crystal & space group & functional & ion-clamped dielectric constant \\
\hline
tetragonal BaSr$_{2}$La$_{3}$Ag$_{3}$F$_{18}$ & P4 & ML-r2SCAN meta-GGA & 2.60 \\